Estimated by a model fitted to DFT

crystal; space group; system; theory; remark; (0/+1) defect level above the top of the valence band [eV]
copper(I) oxide; Pn-3m; nearest-neighbor C_Cu–In_Cu pair; ML-DFT-HSE06; shallow levels aren't counted; 1.08